* AsSbSeS glass (atomic ratio As:Sb:Se:S = 18:8:43:31): ML-HSE06 (remark: a learned potential made the glass) estimated Eg excluding tail states 2.1 eV
* Ga–Sn–Al–O glass (17.4 at.% Ga, 11 at.% Sn, 9.5 at.% Al and 62.2 at.% O): ML-r2SCAN+rVV10 (remark: a learned potential made the glass) Young modulus 135 GPa
* Re(0001)–X1 oxyorthosilicate-type La2SiO5(−101) interface: ML-r2SCAN+rVV10 with HSE06 band edges n-type Schottky barrier height 2.6 eV
* Sn2Pb2RbFr3 (P23): ML-r2SCAN+rVV10 estimated VBM–CBM gap 1.0 eV